Estimates, from a fitted model

For each compound: ML-estimated Young's modulus [GPa]; ML-estimated highest phonon frequency [cm⁻¹]; ML-estimated thermal conductivity [W m⁻¹ K⁻¹]; ML-estimated volume per atom [Å³ per atom]; ML-estimated formation enthalpy [eV atom⁻¹]
TiCoBi is 160 250 14 18.01 -0.36
Ta0.17V0.83C is 470 740 26 9.58 -0.58
Ta$_{0.5}$Nb$_{0.5}$Bi$_{3}$O$_{7}$ is 100 860 0.9 14.76 -1.82
Fe$_{0.79}$Ni$_{0.21}$ is 160 300 68 12.03 0.00
Ti$_{0.54}$Mo$_{0.22}$P$_{0.048}$V$_{0.192}$N is 430 650 11 9.74 -1.32
Si$_{3}$CuMo$_{3}$ is 300 470 15 13.84 -0.37
W$_{0.94}$Mo$_{0.06}$C$_{1.007}$ is 653 690 100 10.39 -0.22
Tb4Mn3H12S3N8 is 77 2900 2.4 11.61 -0.83
Ta$_{0.45}$Mn$_{2.55}$ is 220 330 10 12.97 -0.09
MoZn$_{3}$ is 200 260 40 14.50 -0.08
TiBi$_{0.077}$C$_{0.14}$N$_{0.693}$ (Fm$\bar{3}$m) is 370 660 17 10.74 -1.56
Cu3Pb is 90 210 61 15.05 0.06
Ni$_{1.02}$Co$_{0.68}$Sn is 170 290 26 14.70 -0.20
ordered HfSi$_{0.5}$Sn$_{0.5}$ is 170 380 21 19.52 -0.69
CrPSe$_{3.6}$S$_{0.4}$ is 46 520 2.7 22.7 -0.43
LaRu$_{3}$Se is 130 280 9 17.99 -0.48
TiO12 is 28 1400 1.9 14.53 -0.51
Ru$_{0.29}$Pt$_{0.71}$ is 320 200 66 14.62 0.03
Nb$_{6}$TiFe$_{5}$ is 220 320 11 14.77 -0.13